A fitted model's guesses (not first-principles results).

Within ML-r²SCAN with HSE06's shift, a-Zr₃₀.₁Mg₁₀.₆O₃₆.₈N₂₂.₆ (remark: a learned potential made the glass; this method failed a lab check) is found to have an estimated Tauc gap of 3.3 eV.
a-Hf₃₀.₈In₃O₆₆.₂ was studied in ML-r²SCAN with HSE06's shift (remark: a learned potential made the glass; this method failed a lab check), where its estimated Tauc gap equals 5.1 eV.
amorphous Hf78Ti22 oxide was studied in ML-r²SCAN with HSE06's shift (remark: a learned potential made the glass; this method failed a lab check), where its estimated Tauc gap equals 4.3 eV.
a-Al₁₇Ti₁₅.₂Bi₄.₈O₆₃ was studied in ML-r²SCAN with HSE06's shift (remark: a learned potential made the glass; this method failed a lab check), where its estimated Tauc gap equals 4.1 eV.
Within ML-r²SCAN with HSE06's shift, amorphous Ge49P25Te20Se6 (remark: a learned potential made the glass; this method failed a lab check) is found to have an estimated Tauc gap of 0.4 eV.
Within ML-r²SCAN with HSE06's shift, a-GeSbTe (atomic ratio Ge:Sb:Te = 52:22:26) (remark: a learned potential made the glass; this method failed a lab check) is found to have an estimated Tauc gap of 0.3 eV.
a-Ti₁₅.₁Al₁₀.₂Hf₉.₈O₆₅ was studied in ML-r²SCAN with HSE06's shift (remark: a learned potential made the glass; this method failed a lab check), where its estimated Tauc gap equals 4.2 eV.
Within ML-r²SCAN with HSE06's shift, amorphous Si74Al17Zr9 oxide (remark: a learned potential made the glass; this method failed a lab check) is found to have an estimated Tauc gap of 6.0 eV.